# A fitted model's guesses

formula & theory & remark & formation energy per atom (E$_{form}$) [eV per atom] \\
\hline
amorphous Al$_{9}$Co$_{27}$Mo$_{34}$Na$_{30}$ & ML-r²SCAN & a learned potential made the glass & 0.30 \\
amorphous La$_{0.89}$Na$_{0.11}$O$_{1.39}$ & ML-r2SCAN+rVV10 & a learned potential made the glass & -3.51 \\
amorphous In74Ta14Ga12 oxide & ML-r2SCAN+rVV10 & a learned potential made the glass & -2.04 \\
amorphous TiO$_{2}$-P$_{2}$O$_{5}$ (28.2 mol% P$_{2}$O$_{5}$, balance TiO$_{2}$) & ML-r2SCAN+rVV10 & a learned potential made the glass & -2.89 \\
amorphous Ge$_{15}$S$_{60}$Te$_{25}$ & ML-r2SCAN+rVV10 & a learned potential made the glass & -0.05 \\
amorphous Al39Hf36Ta25 oxide & ML-r2SCAN+rVV10 & a learned potential made the glass & -3.35 \\
amorphous Ta64Fe17B19 & ML-r²SCAN & a learned potential made the glass & -0.03 \\
amorphous In69Ga28Zn3 oxide & ML-r2SCAN+rVV10 & a learned potential made the glass & -1.83 \\
amorphous Sr50Al50 oxide & ML-r2SCAN+rVV10 & a learned potential made the glass & -3.23 \\
amorphous As$_{59}$Se$_{41}$ & ML-r2SCAN+rVV10 & a learned potential made the glass & 0.02 \\
amorphous As$_{15}$S$_{55}$Sb$_{21}$Te$_{9}$ & ML-r2SCAN+rVV10 & a learned potential made the glass & -0.09 \\
amorphous W$_{0.3}$S$_{0.7}$ & ML-r2SCAN+rVV10 & a learned potential made the glass & -0.60 \\
amorphous Hf$_{0.81}$Ta$_{0.09}$Si$_{0.1}$O$_{2.045}$ & ML-r2SCAN+rVV10 & a learned potential made the glass & -3.58 \\
amorphous Ta$_{2}$O$_{5}$-ZrO$_{2}$ (46 mol% Ta$_{2}$O$_{5}$, balance ZrO$_{2}$) & ML-r2SCAN+rVV10 & a learned potential made the glass & -3.25 \\
amorphous Al$_{39}$Ga$_{32}$Zr$_{29}$ & ML-r²SCAN & a learned potential made the glass & -0.31 \\
amorphous Ga$_{57}$Se$_{16}$Ti$_{27}$ & ML-r2SCAN+rVV10 & a learned potential made the glass & -0.35 \\